In AgAuS$_{4}$, ML-estimated hardness is 160 HV.
Zr$_{5}$CuAl$_{3}$ — ML-estimated hardness: 4.46 GPa